Surrogate-model predictions

Crystal, Theory, Remark, Result
orthorhombic MoP2(010)/orthorhombic BaGeO3(001) junction, ML-r²SCAN+rVV10, this method failed a lab check: work of separation, ideal work of separation (W_sep) 0.33 J m⁻²
cubic BaNbO3(111)/AlB2-type ThNi2(10-11) junction, ML-r²SCAN+rVV10, -, ideal work of separation (W_sep) 2.68 J m⁻²
CsCl-type PrCd(111)/bcc V(111) junction, ML-r²SCAN+rVV10, -, ideal work of separation (W_sep) 2.9 J m⁻²
Tl(0001) in contact with rhombohedral perovskite-type LaAlO3(10−14), ML-r²SCAN+rVV10, this method failed a lab check: a work of adhesion's change between two substrates, separation work 0.53 J m⁻²